Approximate values from a learned model for possibly hypothetical materials (not first-principles results):

According to ML-r2SCAN+U, Hf2MoO6 in C2/m has a valence-band hole effective mass of 2.40 m_e.

According to ML-DFT (r2SCAN), the NRh$_{2}$(102) surface in I4/mmm has a WF of 4.82 eV.

At the ML-r2SCAN+U level, Ca$_{2}$CrNpO$_{6}$ in I4/m shows a valence-band hole effective mass of 5.2 m_e.

At the ML-r2SCAN+rVV10 level, C6H18N8O6S2 in P-1 shows an electron effective mass of 5.7 m_e.

At the ML-DFT (r2SCAN) level, Pd7GaAs2 in I4/mmm shows a predicted bandgap energy of 0.00 eV.

According to ML-r2SCAN+rVV10 with HSE06 band edges, SrBi$_{2}$Ta$_{2}$O$_{9}$ (100) on top of MnTe (10$\bar{1}$2) has a valence band offset of SrBi$_{2}$Ta$_{2}$O$_{9}$ with respect to MnTe of -3.27 eV.

At the ML-HSE06+SOC level, In0.875Ga0.125As/In0.375Al0.5Ga0.125As on InP(001) (remark: this method failed a lab check) shows a conduction band offset of In$_{0.375}$Al$_{0.5}$Ga$_{0.125}$As with respect to In$_{0.875}$Ga$_{0.125}$As of 0.68 eV.

At the ML-r2SCAN+D3 level, amorphous S$_{0.45}$Si$_{0.25}$Ge$_{0.23}$Se$_{0.07}$ (remark: a learned potential made the glass) shows a formation energy of -0.34 eV per atom.